Source of all values: a machine-learned model estimating the named method's output, not calculations or measurements. Some random noise has been added.

[ML-predicted HSE06] The incremental interstitial binding energy for a complex of one vacancy and three Be on adjoining lattice sites in diamond-cubic Ge (Fd-3m) after capturing a single sulfur interstitial (remark: all defects neutral) is about 5.7 eV.
When the Er3Si5/Ge(110) interface with the chromium interstitial (remark: an idealized interface) is treated with ML-predicted r²SCAN, the segregation energy (energy change on moving the dopant from inside the semiconductor to its most stable interface site) is -3.0 eV.
Q: What is the ML-predicted HSE06 full dissociation energy (cost of separating the cluster into a vacancy and individual dopants, all neutral) for a dopant-vacancy complex of composition N3TeV in diamond-cubic Ge (Fd-3m)? A: 8.30 eV.
Entry for the (C_N + N_i) complex in wurtzite GaN (P63mc): ML-predicted HSE06 binding energy for neutral defects (isolated defects minus complex) = 2.25 eV.
Checked the ML-predicted HSE06 Eb (positive if bound) for neutral defects for a C_O-In_Mg pair in MgO and got 5.8 eV.
The predicted relaxed film-substrate work of separation for Rh(111) deposited over 12.7 boron atoms per square nanometre on YF3(010) (β-YF3 type) (remark: not checked against measurements), using ML-predicted r²SCAN, is 0.2 J m⁻².
We report the ML-predicted HSE06 E_bind (energy cost of separating the pair) for neutral defects for the palladium–palladium complex (Pdᵢ–Pdᵢ) in zinc-blende Si₀.₅Ge₀.₅ (ordered alloy phase) as about 0.8 eV.
ML-predicted HSE06 predicts the pair binding energy for neutral pair from neutral constituents (energy released on pairing) for a substitutional Ba impurity complexed with a substitutional In impurity (Ba_Si–In_Si) in diamond cubic elemental silicon (Fd-3m) to be 0.84 eV.
Result for one gold atom in an interstitial position at the YSi/Ge(100) interface (remark: an idealized interface), ML-predicted r²SCAN level, interfacial dopant segregation energy: -2.8 eV.
[ML-predicted HSE06] The pairing energy for neutral pair from neutral constituents (positive means attraction) for a substitutional manganese atom neighboring manganese in an interstitial position (Mn<sub>Si</sub>–Mn<sub>i</sub>) in diamond cubic Si is about 2.3 eV.
In this work, the work of separation (relaxed separated slabs minus the joined interface, per unit area, with the impurity on its preferred side) for Pd(111) in contact with VB(111) (CrB type) across an interface containing boron at a dose of 2.9e14 cm^-2 (remark: not checked against measurements) at the ML-predicted r²SCAN level is 3.53 J m⁻².
For the dopant segregation energy (best interface site relative to the semiconductor interior, negative if the interface is preferred) of interstitial lithium located at the Si(111)/Ti5Sn3 boundary (remark: an idealized interface), ML-predicted r²SCAN yields -0.7 eV.
In ML-predicted r2SCAN+rVV10, the relaxed film-substrate work of separation associated with Ce(001)/Zr-terminated ZrB2(0001) (aluminium diboride type) with nitrogen at a dose of 1.2e15 cm^-2 between film and substrate (remark: this method has passed no lab check, and failed one on pairs that react) is 4.5 J m⁻².
In the ML-predicted r²SCAN description of the PdSi/Ge(111) heterointerface hosting zinc substituting for Ge (remark: an idealized interface), the segregation energy (final minus initial energy as the dopant leaves the semiconductor interior for the best interface site) is about -1.1 eV.
ML-predicted HSE06 | the nitrogen–zinc complex (N(Ge)–Zn(i)) in zinc blende Si0.5Ge0.5 (ordered alloy structure) | complex binding energy (energy released on pairing) for neutral defects | 2.8 eV
Note that the ML-predicted HSE06 binding energy of the complex (positive = bound) for neutral pair from neutral constituents for a substitutional nitrogen atom complexed with a substitutional yttrium atom in diamond cubic Si (Fd-3m) is about 3.46 eV.
Based on ML-predicted HSE06, the binding energy (positive = bound) for neutral defects for the N_P-S_P associate in zinc blende gallium phosphide is estimated at about 0.6 eV.
The association energy (positive means attraction) for neutral defects that ML-predicted HSE06 assigns to P on Si's site next to Pd on Si's site in diamond cubic Si (Fd-3m) is about 1.9 eV.
